Surrogate-model predictions

Q: What does estimated r2SCAN+rVV10 give for P4/mcc tantalum tetratelluride (100) on Pm-3m RbHgF3(110) (remark: this method failed a lab check: work of separation)?
A: The ideal work of separation is 0.39 J m-2.

Q: What does estimated r2SCAN+rVV10 give for P4/mmm iron platinum (001) on I4/mmm molybdenum disilicide (001)?
A: The ideal work of separation is 4.74 J m-2.